Machine-learning estimates, not calculations

estimated r²SCAN+rVV10 run on Ba(110)/tetragonal zirconia-type ZrO2(001) (remark: this method failed a lab check: a work of adhesion's change between two substrates) finished: work of separation W_sep = 1.3 J/m2
estimated r²SCAN+rVV10 run on 4H SiC(0001)B on P63/mmc InSe(0001) finished: work of separation W_sep = 0.5 J/m2
estimated r²SCAN+rVV10 run on P63/mmc Nb4AlC3(0001) on R-3m PtCoO2(0001) finished: work of separation W_sep = 7.1 J/m2
estimated r²SCAN+rVV10 run on Pd3Sn(111) (Pm-3m) on top of Mo5Ge3(101) (I4/mcm) finished: work of separation W_sep = 3.1 J/m2
estimated r²SCAN+rVV10 run on NdMg2(111) (Fd-3m) on top of ZrO2(111) (Fm-3m) (remark: this method failed a lab check: work of separation) finished: work of separation W_sep = 1.4 J/m2
estimated r²SCAN+rVV10 run on YIr2(100) (Fd-3m) on top of ZnAl2Te4(100) (I-4) (remark: this method failed a lab check: work of separation) finished: work of separation W_sep = 2.3 J/m2
estimated r²SCAN+rVV10 run on P63/mmc Mg(0001) on P4/mmm MnPt(110) finished: work of separation W_sep = 2.8 J/m2
estimated r²SCAN+rVV10 run on In(101) (I4/mmm) on top of V(110) (Im-3m) finished: work of separation W_sep = 2.8 J/m2
estimated r²SCAN+rVV10 run on Er(10-10) (P6_3/mmc) on top of Ti3B4(001) (Immm) finished: work of separation W_sep = 2.6 J/m2
estimated r²SCAN+rVV10 run on Ta3B2(111) (P4/mbm) on top of LaSeF(10-12) (P6_3/mmc) (remark: this method failed a lab check: work of separation) finished: work of separation W_sep = 1.9 J/m2
estimated r²SCAN+rVV10 run on NbN(100) (Fm-3m) on top of Mg(0001) (P6_3/mmc) finished: work of separation W_sep = 1.4 J/m2
estimated r²SCAN+rVV10 run on CdSiAs2(101) (I-42d) on top of AgGaSe2(101) (I-42d) finished: work of separation W_sep = 0.8 J/m2